Rough figures, taken from calculations and perturbed at random.

Based on approximate r2SCAN+rVV10 with HSE06 band edges, the conduction offset (film less substrate) for fluorite CaF2(110)/rhombohedral MgTiO3(01-12) is estimated at about 1.9 eV.
Using approximate DFT-r2SCAN, we find that the energy relative to the main interface site (in place of Ga, in the interior of In0.5Ga0.5P) for Mg replacing Al, Ga or In at the interface of In0.5Al0.5P grown on (001) In0.5Ga0.5P (1.55·10¹⁴ at./cm²) is 0.0 eV.
Modelling migration of the argon interstitial in α-quartz GeO2 (P3121, No. 152, net charge 0) with approximate DFT-r2SCAN, one finds that the upper bound on the migration barrier (in all three dimensions) is 1.51 eV.
With the approximate DFT-HSE06 functional, the binding energy (positive if they attract) (between neutral defects) for Ca_Al–Mg_Al in AlN works out to 0.34 eV.
Next is Zn_Al–V_O in sapphire (Al2O3), where approximate DFT-HSE06 puts the transition level above valence band (+1/0) at about 4.08 eV.
In the approximate DFT-HSE06 description of Ta_Mo–V_S in 2H-MoS2 (P63/mmc, No. 194), the binding energy (positive if they attract) (between neutral defects) is 0.56 eV.
